Machine-learning estimates, not calculations

Calculations on a SrNb4O6(001)/Cs(100) junction with surrogate r²SCAN+rVV10 yield a separation work of 1.15 J/m^2.
Calculations on a Ti3Se4(10-10)/Ti4O5(101) junction with surrogate r²SCAN+rVV10 yield a separation work of 2.2 J/m^2.
With surrogate r²SCAN+rVV10, we obtain for Fd-3m MgAl2O4(111) on Pnnm FeP2(001) a separation work of 2.52 J/m^2.
With surrogate r²SCAN+rVV10, we obtain for Pm-3m PrHg(100) on P63/mmc SrCuAs(10-10) (remark: this method failed a lab check: work of separation) a separation work of 1.64 J/m^2.
Calculations on an ε-GaSe(0001)/BaMg2As2(0001) junction with surrogate r²SCAN+rVV10 yield a separation work of 0.33 J/m^2.
With surrogate r²SCAN+rVV10, we obtain for a TiAl3(101)/Cu(100) junction a separation work of 3.24 J/m^2.
Calculations on Pnnm CrB4(100) on P-3m1 MgI2(01-11) with surrogate r²SCAN+rVV10 (remark: this method failed a lab check: work of separation) yield a separation work of 1.62 J/m^2.
Calculations on P-3m1 Rb2PtC2(10-10) on P-31m CaSb2O6(10-12) with surrogate r²SCAN+rVV10 yield a separation work of 0.76 J/m^2.
Calculations on a LuRh2(111)/K2Te(111) junction with surrogate r²SCAN+rVV10 (remark: this method failed a lab check: work of separation) yield a separation work of 0.85 J/m^2.
With surrogate r²SCAN+rVV10, we obtain for a V3Sb(100)/Ru(0001) junction a separation work of 4.38 J/m^2.
With surrogate r²SCAN+rVV10, we obtain for a CuZn(110) coating on LiF(110) (rock salt type) (remark: this method failed a lab check: a work of adhesion's change between two substrates) an ideal work of separation (W_sep) of 0.55 J/m^2.
Calculations on P63/mmc Ru(10-10) on Pm-3n Mo3Ga(110) with surrogate r²SCAN+rVV10 yield a separation work of 5.46 J/m^2.
Calculations on Im-3m W(110) on R-3m KErS2(10-14) with surrogate r²SCAN+rVV10 (remark: this method failed a lab check: work of separation) yield a separation work of 1.38 J/m^2.
With surrogate r²SCAN+rVV10, we obtain for a NbAs(101)/CoSi(111) junction a separation work of 3.29 J/m^2.
Calculations on a Co2MnGa(100)/Cr5B3(101) junction with surrogate r²SCAN+rVV10 yield a separation work of 5.68 J/m^2.
With surrogate r²SCAN+rVV10, we obtain for a ScGe2(010)/NdCd(111) junction a separation work of 2.37 J/m^2.